Approximate values from a learned model (not first-principles results).

With ML-DFT-r2SCAN, we obtain for orthorhombic Al4Cu3NiPd10 (Pmma, no. 51) a shear modulus μ of 64 GPa.